Predictions of a model fitted to DFT for materials that may not exist

crystal, symmetry, system, functional, remark, result
Sr3Ni2Au4, Cmmm, -, ML-r²SCAN, -, plasma frequency 3.3 eV
Cs3Au2F, Cmcm, -, ML-r²SCAN, -, hole mass 0.9 m_e
β-Al0.5Ga1.5O3/β-Al1.5In0.5O3 on β-Al0.75In0.25GaO3(001), -, -, an ML model of a dielectric-dependent hybrid + SOC, this method failed a lab check, hole barrier from the first layer into the second 0.3 eV
"Ca0.5Pb0.5Zr0.75Sn0.25O3–LaScO3 heterointerface, (001) orientation, at the in-plane lattice constant of LaInO3", -, -, an ML model of a dielectric-dependent hybrid + SOC, this method failed a lab check, hole barrier from the first layer into the second 0.8 eV
Ni2PtSn4, P-3, -, ML-HSE06, -, estimated band gap 0.0 eV
"amorphous B0.192C0.493N0.315:H (27 at.% H, mass density 2.820 g cm⁻³)", -, -, ML-r2SCAN+rVV10, a learned potential made the glass, formation energy 0.0 eV/atom
La2CuSbS5, I4/m, -, ML-r²SCAN, -, bulk modulus 64 GPa
Cs2Tl8Ga10ZrGe9O40, P-4, -, ML-HSE06, without LO-TO splitting, highest zone-center phonon 914 cm-1
amorphous Si45Sr32Sc23 oxide, -, -, an ML model of a learned potential, -, density 3.4 g/cm³
CaTe2O5, Pbcn, "Ca_Te + Te_Ca antisite pair, charge: 0", ML-r²SCAN, -, energy to exchange two nearby atoms 1.8 eV
V3Ir on 3C-SiC (100), -, -, ML-r²SCAN, -, interface energy 2.2 J/m²
Ra3Sc4O9, P-31c, -, ML-HSE06, -, estimated band gap 4.8 eV
MgAl4SiAs6, P-42_1m, As antisite on the Si site, ML-r2SCAN+rVV10 with HSE06 band edges, further charges may be stable, transition level above valence band (+1/0) 1.3 eV
ML WSi2N4/Pt3Sn (111), -, -, ML-r2SCAN+rVV10 with HSE06 band edges, this method failed a lab check, electron barrier 1.6 eV
non-crystalline W19.4Ti5.6Si1.9O73.1, -, -, ML-r²SCAN, a learned potential made the glass, static dielectric constant 12
Ru4IrO9, R-3c, -, ML-r²SCAN, -, formation energy -1.0 eV/atom